Sr2SnSe3 (Immm), interstitial Sn | ML-DD-RSH-CAM (remark: further charges may be stable) | transition level above valence band (0/-1) 1.5 eV
Sc2O (R-3m), (0001) surface | ML-r2SCAN | work function 4.0 eV
B3LaN10Sr (R3c) | ML-r2SCAN+rVV10 | hole mass 4 m_e
amorphous Ni78Si22 | ML-r2SCAN (remark: a learned potential made the glass) | density 8.0 g/cm³